# Values estimated by a neural network for possibly hypothetical materials (not calculations)

[ML-r2SCAN meta-GGA] MnCuTlS3 (space group P2_1/m): ω_p = 1.58 eV
[ML-r2SCAN+rVV10 with HSE06 band edges] InCuGeSe4 (space group I-4), Fe atom occupying an In lattice site (Fe_In), in the growth that favours it most (remark: further charges may be stable): formation energy (E_F = E_g/2) = 0.30 eV
[ML-r2SCAN+rVV10 with HSE06 band edges] HfN(100)/1L TiS3 junction (remark: this method failed a lab check): φ_Bn = 0.07 eV
[ML-r2SCAN meta-GGA] Ir2Si (space group P-3m1): mean linear CTE at 300 K = 7.3 ×10⁻⁶ K⁻¹
[ML-r2SCAN+rVV10] Pd2S (space group I-42d) (remark: without LO-TO splitting): highest optical phonon frequency at Γ = 358 cm⁻¹
[ML-r2SCAN meta-GGA] (301)-oriented RhNb2B2 surface (space group P4/mbm): work function φ = 4.23 eV
[ML-r2SCAN+rVV10 with HSE06 band edges] CuAu(101) on a ZnWO4(010) substrate: φ_Bn = 0.89 eV
[ML-r2SCAN meta-GGA] Si21.8Sc8Ti5.7La2.7O42.6N19.1 glass (remark: a learned potential made the glass): ΔE_f = -2.53 eV/atom
[ML-r2SCAN meta-GGA] Fe3Lu (space group Pm-3m): estimated band gap = 0.00 eV
[ML-r2SCAN meta-GGA] Li6WN4 (lithium nitridotungstate) (space group P4_2/nmc), (210) facet: VBM depth below vacuum = 3.87 eV
[ML-BEEF-vdW, on RPBE's structures] Hf3B (space group P-6m2), (11-22) surface: ΔE_ads of N* (DFT, BEEF-vdW) = -3.25 eV
[ML-r2SCAN meta-GGA] (010)-oriented Pt3Pd3B2 surface (space group Cmcm): work function φ = 4.98 eV